Crystal  Method  Remark  Predicted band gap Eg including band-tail states [eV]
Si30.6Y4.1La2.6O45.1N17.5 glass  ML-HSE06  a learned potential made the glass  4.61